Formula & Symmetry & Functional & Average elastic wave velocity v$_{m}$ [km/s] \\
\hline
Te$_{14}$H$_{16}$CrN$_{8}$O$_{10}$ & P-1, no. 2 & ML-r²SCAN+rVV10 & 1.94 \\
Mg$_{3}$Zn$_{2}$FeTeO$_{9}$ & C2/c, no. 15 & ML-r²SCAN+U & 3.89 \\
LaCrB4 & P6/mmm & ML-r²SCAN & 5.76 \\
Sr$_{3}$HfAs$_{2}$O$_{9}$ & C2, no. 5 & ML-r²SCAN+U & 3.63 \\
Sr$_{2}$Pd$_{3}$CuGa$_{4}$ & P-4m2, no. 115 & ML-r²SCAN & 1.81 \\
Zr4Al3Co3RuPt2 & P42/n & ML-r²SCAN & 3.18 \\
YNiGe & Pnma, no. 62 & ML-r²SCAN & 3.35 \\
Bi$_{4}$SrAu$_{4}$ & C2/m, no. 12 & ML-r²SCAN & 1.27 \\
LaMoON$_{2}$ & P2$_{1}$/c, no. 14 & ML-r²SCAN & 4.10 \\
InGe$_{4}$Se$_{3}$S$_{6}$ & P-31m, no. 162 & ML-r²SCAN & 2.06 \\
YZr$_{6}$Cr$_{16}$Bi & R-3m, no. 166 & ML-r²SCAN & 3.05 \\
CsSrI$_{3}$ & Pm-3m, no. 221 & ML-r²SCAN+rVV10 & 1.57 \\
Ba$_{6}$GeBi & Amm2, no. 38 & ML-r²SCAN & 1.48 \\
NiPt$_{3}$ & I4/mmm, no. 139 & ML-r²SCAN & 2.36 \\
CaCo4Si3 & P4/mmm & ML-r²SCAN & 4.34 \\
Ca$_{2}$Ni$_{4}$PtGe$_{3}$ & P-4m2, no. 115 & ML-r²SCAN & 2.39 \\
Ca3Sb2 & P-3m1 & ML-r²SCAN+rVV10 & 2.27 \\
Hf$_{2}$MgO & P4/mmm, no. 123 & ML-r²SCAN & 2.81 \\
Pd2As & P63/mmc & ML-r²SCAN & 1.89 \\
C$_{7}$H$_{13}$N$_{3}$ & P-1, no. 2 & ML-r²SCAN+rVV10 & 2.40 \\
Sc$_{12}$In$_{3}$Bi$_{2}$Pd$_{6}$Au & P4mm, no. 99 & ML-r²SCAN & 2.40 \\
Sc$_{3}$C & R-3m, no. 166 & ML-r²SCAN & 3.87 \\
Y$_{3}$Ga$_{3}$HfSe$_{8}$ & R-3m, no. 166 & ML-r²SCAN+rVV10 & 2.55 \\
Li$_{3}$Al$_{5}$ & C2/c, no. 15 & ML-r²SCAN & 4.84 \\